Properties predicted by machine learning for known or invented materials (not first-principles results):

We ran ML-r2SCAN+rVV10 on SrInBi in Pnnm and found that its optical reflectivity R at 650 nm is 46.3 %.
When Y₂Ca₃Si₅ in C2/m is calculated with ML-r2SCAN, the mean atomic volume is 22.7 Å^3/atom.